1. Ca3Ge4 [P63/m], Al at the Ge position: ML-HSE06 hybrid DFT (remark: further charges may be stable) (0/−) defect level above the top of the valence band 0.3 eV
2. CuLa2BaPSeO2 [P21/c], Ni at the Cu position, in the growth limit that most favours this defect: ML-r2SCAN with HSE06 band edges (remark: further charges may be stable) formation energy ΔEf with the Fermi level at the center of the bandgap 0.5 eV
3. C8H14F3PS [P-1]: ML-HSE06 hybrid DFT estimated energy band gap 5.0 eV
4. Ta4Nb4Sn3Pb3O26 [Pnma]: ML-r2SCAN meta-GGA static dielectric constant κ 74
5. Hf0.8Al0.2O1.051N0.566 glass: ML-r2SCAN meta-GGA (remark: a learned potential made the glass) static relative permittivity εr 21
6. LaTaO4 [Pbcn]: ML-r2SCAN, quasi-harmonic to first order mean linear thermal expansion coefficient at 300 K from r2SCAN 7 ×10⁻⁶ K⁻¹
7. V4ScSiB [P-62m]: ML-r2SCAN meta-GGA shear modulus G 87 GPa
8. Ag2InZr [P21/m], (20-3) surface: ML-r2SCAN meta-GGA electron work function 4.3 eV
9. (010)-oriented Ga8Gd7LaO24 surface [Cm], from the bulk band edges: ML-HSE06 hybrid DFT ionization potential 6.7 eV
10. Nb (110)–WO2 (100) (tugarinovite type) interface: ML-r2SCAN+rVV10 (remark: this method failed a lab check) work of interfacial separation per unit area 2.9 J/m²
11. Pb3Sc2Ta3 [P63/mcm]: ML-r2SCAN meta-GGA estimated energy band gap 0.0 eV
12. single-layer GaSe on a Pt3Sn (111) electrode: ML-r2SCAN+rVV10 with HSE06 band edges (remark: this method failed a lab check) n-type Schottky barrier height 1.1 eV